Ba6Sr4Cd5S15 (space group P21), at 300 kelvin / ML-r2SCAN+rVV10 / tunnelling percent of conductivity: 20.0
KY3F10 (space group Fm-3m), at 300 K / ML-DFT-r2SCAN / tunnelling percent of conductivity: 19.5
ScIrS4 (space group P2/c), at 300 kelvin / ML-r2SCAN+U / tunnelling percent of conductivity: 1.6
CdGe4TeSe5 (space group P21), at 300 kelvin / ML-r2SCAN+rVV10 / tunnelling percent of conductivity: 8.5
MgIn2Se4 (magnesium indium selenide) (space group I-4), at 300 kelvin / ML-r2SCAN+rVV10 / tunnelling percent of conductivity: 1.4
Cs4Na2CuSi2S8 (space group P42/mnm), at 300 K / ML-DFT-r2SCAN / tunnelling percent of conductivity: 22.5
PrGaO3 (praseodymium gallate) (space group C2/c), at 300 kelvin / ML-DFT-r2SCAN / tunnelling percent of conductivity: 14.4
LaMgNiF6 (space group C2221), at 300 kelvin / ML-DFT-r2SCAN / tunnelling percent of conductivity: 19.3
Rb2NaVS4 (space group Fddd), at 300 kelvin / ML-r2SCAN+rVV10 / tunnelling percent of conductivity: 34.9
Cu2GeO3 (space group Cmc21), at 300 K / ML-DFT-r2SCAN / tunnelling percent of conductivity: 13.4
Ca3As2P2 (space group Pmn21), at 300 K / ML-DFT-r2SCAN / tunnelling percent of conductivity: 5.8
MgF2 (magnesium fluoride) (space group P21/c), at 300 kelvin / ML-DFT-r2SCAN / tunnelling percent of conductivity: 6.0
BiSbSe2 (space group P-1), at 300 K / ML-r2SCAN+rVV10 / tunnelling percent of conductivity: 16.3
Ba3Sr4AgAsS6 (space group P-1), at 300 kelvin / ML-r2SCAN+rVV10 / tunnelling percent of conductivity: 11.5
Ba5TeSe4 (space group I4/m), at 300 kelvin / ML-r2SCAN+rVV10 / tunnelling percent of conductivity: 3.5
Ag3GaSiO5 (space group P-1), at 300 kelvin / ML-DFT-r2SCAN / tunnelling percent of conductivity: 31.8
CoGeF6 (space group P-1), at 300 kelvin / ML-r2SCAN+U / tunnelling percent of conductivity: 5.5
CoAlTeO6 (space group Cmcm), at 300 K / ML-DFT-r2SCAN / tunnelling percent of conductivity: 1.0
RbNaSe (space group P-1), at 300 kelvin / ML-r2SCAN+rVV10 / tunnelling percent of conductivity: 11.1
Cs4MgCdPb2 (space group C2/m), at 300 K / ML-DFT-r2SCAN / tunnelling percent of conductivity: 15.0
LaSrO3 (space group R-3c), at 300 kelvin / ML-DFT-r2SCAN / tunnelling percent of conductivity: 13.3
RbBe4(BO3)3 (space group P21/c), at 300 kelvin / ML-DFT-r2SCAN / tunnelling percent of conductivity: 13.3
Sm4O4Te3 (space group R-3), at 300 K / ML-DFT-r2SCAN / tunnelling percent of conductivity: 5.0
Sr2H13C10Br11 (space group P-1), at 300 kelvin / ML-DFT-r2SCAN / tunnelling percent of conductivity: 39.9